# ML estimates for possibly hypothetical materials (not first-principles results)

ML-DFT-r2SCAN run on Ba7CaAl2SiPd11 (P4/mmm, #123) finished: bulk modulus K = 47.3 GPa
ML-DFT-PBEsol run on HfTiMnIn (P4mm) finished: bulk modulus K = 135 GPa
ML-DFT-r2SCAN run on Ga3Ta7O20 (C2/m, #12) finished: bulk modulus K = 185 GPa
ML-DFT-r2SCAN run on GdScSiRu2Rh5 (P-3m1, #164) finished: bulk modulus K = 201 GPa
ML-DFT-r2SCAN run on ditantalum boride (Ta2B) (I4/mcm, #140) finished: bulk modulus K = 262 GPa
ML-r2SCAN+rVV10 run on HgInAsSe (R3m) finished: bulk modulus K = 56 GPa
ML-r2SCAN+rVV10 run on Cs2SiB4S9 (C2) finished: bulk modulus K = 22.8 GPa
ML-r2SCAN+rVV10 run on Sc2TlSi9Ge (R-3m) finished: bulk modulus K = 78 GPa